Estimates for ideal, clean interfaces

surrogate r2SCAN+rVV10 gives P63/mmc Mg(0001) on Pm-3m SmRh(111) a work of separation of 2.2 J/m².

surrogate r2SCAN+rVV10 predicts that I4/mcm TiSb2(101) on Fm-3m PbTe(100) (remark: this method failed a lab check: work of separation) has a work of separation of 0.8 J/m².

surrogate r2SCAN+rVV10 gives CsCl-type NdZn(111)/rhombohedral ZnTiO3(0001) (remark: this method failed a lab check: work of separation) a work of separation of 2.74 J/m².

surrogate r2SCAN+rVV10 gives P63/m Ti3Se4(10-10) on P42/mnm Bi2MgO6(110) (remark: this method failed a lab check: work of separation) a work of separation of 4.33 J/m².

surrogate r2SCAN+rVV10 gives Fm-3m NaBr(100) on P4/nmm SrHCl(001) a work of separation of 0.52 J/m².

surrogate r2SCAN+rVV10 gives hexagonal Hf(0001)/rhombohedral MgTiO3(0001) (remark: this method failed a lab check: work of separation) a work of separation of 2.27 J/m².

surrogate r2SCAN+rVV10 gives monoclinic TaSe3(10-1)/hexagonal MoTe2(0001) (remark: this method failed a lab check: work of separation) a work of separation of 0.25 J/m².

surrogate r2SCAN+rVV10 gives cubic RuAl(110)/cubic CsBr(110) (remark: this method failed a lab check: work of separation) a work of separation of 0.56 J/m².

surrogate r2SCAN+rVV10 predicts that cubic HoTl(110)/trigonal Ta2C(01-11) has a work of separation of 2.71 J/m².

surrogate r2SCAN+rVV10 predicts that orthorhombic Ag3Sn(001)/TaN(10-10) [P-6m2] has a work of separation of 1.06 J/m².

surrogate r2SCAN+rVV10 predicts that the Sb(0001)/PtSi(011) interface (remark: this method has passed no lab check, and failed one on pairs that react) has a work of separation of 0.88 J/m².

surrogate r2SCAN+rVV10 predicts that monoclinic TaSb2(10-1)/rhombohedral CaMgC2O6(10-11) (remark: this method failed a lab check: work of separation) has a work of separation of 0.29 J/m².

surrogate r2SCAN+rVV10 gives tetragonal MnIr(101)/cubic ScAs(100) a work of separation of 2.54 J/m².

surrogate r2SCAN+rVV10 predicts that tetragonal Sn(110)/orthorhombic SrZnO2(001) (remark: this method failed a lab check: work of separation) has a work of separation of 0.99 J/m².

surrogate r2SCAN+rVV10 predicts that the Pb(001)/zinc blende-type SiC(110) interface (remark: this method failed its lab check) has a work of separation of 1.38 J/m².

surrogate r2SCAN+rVV10 predicts that the Ga(010)/Mo2N(100) interface (remark: this method has passed no lab check, and failed one on pairs that react) has a work of separation of 2.71 J/m².